Calculated results with some random noise added

We ran approximate HSE06 on the V_Ga defect paired with a single F atom replacing N at nearest-neighbour distance in wurtzite GaN and found that its pair binding energy (F_N(+2) + v_Ga(0) → F_N–v_Ga(+2)) is 1.77 eV.